Machine-learning estimates, not calculations

| crystal | theory | remark | work of separation [J/m²] |
|---|---|---|---|
| Fm-3m Ir2P(110) on Fm-3m Mg2Sn(110) | ML-predicted r²SCAN+rVV10 | this method failed a lab check: work of separation | 2.5 |
| face-centered cubic Pd(100) deposited on orthorhombic PtSi(011) | ML-predicted r²SCAN+rVV10 | - | 3.8 |